Estimated by a model fitted to DFT

[ML-r2SCAN] Al₂O₃ (R3̄c, no. 167), migration of the Sb interstitial, corundum, q=+1: migration barrier = 2.26 eV